At the ML-r²SCAN+rVV10 level, In0.5Ga0.22Zn0.21Ge0.07O1.43 glass (remark: a learned potential made the glass) shows a formation energy per atom of -1.79 eV per atom.